Properties predicted by machine learning for known or invented materials (not first-principles results)

When La3CdGaS7 (P63) is calculated with ML-r2SCAN meta-GGA, the largest longitudinal piezoelectric voltage constant is 201 mV m/N.

We ran ML-r²SCAN+rVV10 on CsCuC (Cmcm) (at 300 K) and found that its cutoff frequency for 50% of the phonon heat transport is 97 1/cm.

When Au1 Rh1 Si1 Ti3 Zn3 (P-6) is calculated with ML-r2SCAN meta-GGA, the DOS at EF with SOC is 0.437 per eV per atom.

We ran ML-r²SCAN + SOC on Li1 Nb1 O6 Sr3 (R-3c) and found that its spin-splitting parameter α of the valence band is 0.0000 eV Å.

When Ge2 Ir1 Mn1 Sr1 (I-4m2) is calculated with ML-r2SCAN meta-GGA, the Debye temperature is 316 K.

We ran ML-r2SCAN meta-GGA on Al1 Ir1 Mn1 Ta1 (Pm) and found that its B is 251 GPa.

We ran ML-HSE06 + SOC on the In0.125Ga0.875As0.125Sb0.875/Al0.25Ga0.75As0.0625Sb0.9375 heterojunction grown on In0.625Al0.375As(001) and found that its estimated bandgap of the first layer is 0.483 eV.

When HfCuZnSi2 (I-4m2) is calculated with ML-r2SCAN meta-GGA, the resistivity–mean free path product along the worst axis is 18.1 ×10⁻¹⁶ Ω m².